Surrogate-model predictions for materials that may not exist:

monoclinic SrPbSiO5 in C2/c by ML-r2SCAN shifted to the HSE06 gap -> estimated onset above band gap 0.478 eV